Formula  Symmetry  System  Functional  Remark  Result
IrNb on amorphous Al2O3  -  -  ML-r2SCAN  a learned potential made the glass  unrelaxed work of separation 2.7 J/m²
Gd4Zn5SiGeO15  P312  (10-10)-oriented surface  ML-r²SCAN+U  -  ionization potential 5.9 eV
InHfTaO6  P42nm  -  ML-r²SCAN+rVV10  -  mean electron effective mass 1.2 electron masses
Pa2MnO6  P-1  (01-2)-oriented surface  ML-r²SCAN+rVV10  -  ionization potential 5.3 eV
ordered K0.5Rb1.5BaU2S7  I4/mmm  -  ML-HSE06  -  estimated band gap 1.5 eV
Ra2SrCu2HgTe6  P4/mmm  -  ML-HSE06  -  estimated band gap 0.0 eV
Al6Mo  R-3  (21-31) surface  ML-r2SCAN  -  work function 4.2 eV
P-3m1 Sb2Te(0001) on F-43m SiGe(110)  -  -  ML-r²SCAN+rVV10 with HSE06 band edges  this method failed a lab check  electron barrier 0.7 eV